formula, symmetry, case, theory, result
HfC(110) (rock salt type)–Bi(0001) interface, -, -, ML-r²SCAN+rVV10, interlayer distance at the interface 2.05 Å
W4Nb3Co, P2221, -, ML-r2SCAN, total solar absorptance of an opaque surface 35.0 %
CuCoCdF6, "P4_2nm, tetragonal", -, ML-r²SCAN+U, mn* parallel to the (001) plane 4.4 m_0
In(BrO3)3, R-3, -, ML-r²SCAN+rVV10 shifted to the HSE06 gap, Δn (long-wavelength limit) 0.089
Mg10Ga8Co9Ag8, P1, -, ML-r2SCAN, ΘD 322 K
Sr3In9Sn2, "Immm, orthorhombic", -, ML-r2SCAN, rms Fermi velocity ⟨v_F²⟩^(1/2) 6.86 ×10⁵ m/s
Ba5Ca3Mn5Ti3O24, "P1, triclinic", -, ML-r²SCAN+U shifted to the HSE06 gap, photon energy at which the direct absorption coefficient reaches 10 μm⁻¹ 3.22 eV
Ca6Ag2Zn, Fmmm, -, ML-r2SCAN, imaginary relative permittivity (2nk) at 633 nm 4.7
Sc4SbN3, "P6_3/mmc, hexagonal", -, ML-r2SCAN, reflectivity for light of wavelength 450 nm 24.9 %
ScOCl, "P4/nmm, tetragonal", -, ML-r2SCAN, widest gap in the phonon density of states 15 cm-1
CaPt3Al2, "P6/mmm, hexagonal", -, ML-r2SCAN, cohesion energy calculated with SO coupling 5.22 eV per atom
Rb2PtO2, "Immm, orthorhombic", calculated at 300 K, ML-r²SCAN+rVV10, κ_lat (grain size 100 nm) 5.4 W/m-K
ScTa3O9, "C2/m, monoclinic", calculated at 300 K, ML-r2SCAN, 90% quantile of the κL-weighted phonon frequency distribution 202 cm-1
NaBa4SiS4, "I-4, tetragonal", -, ML-HSE06, estimated min. direct gap (incl. SOC) 2.07 eV
Ca2Ag3PdGa4, "P-4m2, tetragonal", -, ML-r2SCAN, plasmonic quality factor −ε1/ε2 at 633 nm 1.51
RbMoO3(IO3), "Pna2_1, orthorhombic", -, ML-HSE06, estimated min. direct gap (incl. SOC) 3.88 eV